Neural-network predictions (not first-principles results).

ML-r2SCAN run on SiGe(100) with an OsB2 overlayer finished: interfacial energy = 1.4 J m-2
ML-r2SCAN run on Cl1 H1 Mn1 (No. 129) finished: static dielectric constant κ = 9
ML-HSE06 run on NpH2C5NCl6 (No. 7) finished: estimated bandgap = 3.2 eV
ML-r²SCAN with HSE06 band edges run on silver molybdate (No. 2), O vacancy (remark: further charges may be stable) finished: (0/-) CTL above the VBM = 2.3 eV
ML-RPBE run on (10-14)-oriented Bi1 In4 S8 Sn1 surface (No. 160) finished: work function = 4.6 eV
ML-DD-r²SCANH with spin-orbit coupling run on Rb7HgSbS10 (Pna21) finished: estimated bandgap = 3.7 eV
ML-r²SCAN with HSE06 band edges run on Cu1 P2 Rb5 (No. 166), O substitutional on P, growth conditions giving the lowest defect formation energy (remark: further charges may be stable) finished: formation energy with the Fermi level at midgap = 1.4 eV
ML-r2SCAN run on Fr2PaMnAs2P (P-1) finished: average linear thermal expansivity at T = 300 K = 17 10⁻⁶/K
ML-r²SCAN+rVV10 run on Mg4 O9 Sb2 (No. 165), temperature: 300 finished: isotope-pure κ_ph at T = 300 K, averaged over directions (BTE, r2SCAN) = 12 W m-1 K-1
ML-r²SCAN+rVV10 run on melt-quenched amorphous Se0.49Te0.4Ge0.11 (remark: a learned potential made the glass) finished: modulus of elasticity in tension = 16 GPa
ML-r2SCAN run on (110)-oriented Hf1 Mg1 Ni2 surface (No. 225) finished: O adsorption energy (r2SCAN) = -2.3 eV
ML-r2SCAN run on melt-quenched amorphous P0.58Y0.42O2.08 (remark: a learned potential made the glass) finished: static k value = 9